{"compound": "tetragonal silver telluride (Ag19Te2)", "space_group": "No. 115", "method": "ML-r²SCAN", "ΘD from the first moment of the phonon DOS [K]": 179}